Estimates, from a fitted model

ML-estimated lattice parameter a [Å]:
CeCl6Cs2K (Fm-3m), 10.5
TlScBr3 (P63/mmc), 7.5
Sc2.92Y0.08InN2 (P63/mmc), 3.34
Sr2.25Ba0.75SmIr2O9 (P63/mmc), 6.13
ZnFeK2O4 (R-3m), 5.52
Gd4NiPd (F-43m), 10.1
TaRh (P63/mmc), 2.91
Mn0.03Cd2.97BiSb0.99Te0.01 (P-3m1), 6.9